Estimates for ideal, clean interfaces

At the ML-predicted r2SCAN+rVV10 level, LaPt2(111) (Fd-3m)/RhTe(10-10) (P6_3/mmc) shows an interface separation energy of 2.22 J/m². According to ML-predicted r2SCAN+rVV10, SiTe2(10-10) (P-3m1)/NbPd3(001) (I4/mmm) has an interface separation energy of 2.58 J/m². According to ML-predicted r2SCAN+rVV10, Ni3C(01-12) (R-3c)/CrSb(10-10) (P6_3/mmc) has an interface separation energy of 2.89 J/m². According to ML-predicted r2SCAN+rVV10, P42/mnm TaO2(100) on Pbca HfO2(001) (remark: this method failed a lab check: work of separation) has an interface separation energy of 2.06 J/m². According to ML-predicted r2SCAN+rVV10, SrZn2As2(0001) (P-3m1)/Ca2AsI(0001) (R-3m) has an interface separation energy of 0.23 J/m². At the ML-predicted r2SCAN+rVV10 level, ScPd3(100) (Pm-3m)/Ir2Si(001) (Pnma) shows an interface separation energy of 3.92 J/m². According to ML-predicted r2SCAN+rVV10, Pm-3m RuAl(111) on Pnma Ni2Si(101) has an interface separation energy of 4.66 J/m². At the ML-predicted r2SCAN+rVV10 level, Cr3Si(110) (Pm-3n)/Pb(111) (Fm-3m) shows an interface separation energy of 2.82 J/m². At the ML-predicted r2SCAN+rVV10 level, Sb2Te(0001) (P-3m1)/NbB2(10-11) (P6/mmm) shows an interface separation energy of 0.89 J/m². According to ML-predicted r2SCAN+rVV10, HfC(100) (Fm-3m)/CuInSe2(110) (I-42d) (remark: this method failed a lab check: work of separation) has an interface separation energy of 0.79 J/m². At the ML-predicted r2SCAN+rVV10 level, P63/mmc Ti(10-10) on Pm-3m Ti3InN(100) shows an interface separation energy of 4.2 J/m². According to ML-predicted r2SCAN+rVV10, Y(0001) on Ta2C(01−12) (anti-CdI2 structure) (remark: this method has passed no lab check, and failed one on pairs that react) has a work of interfacial separation per unit area of 3.31 J/m².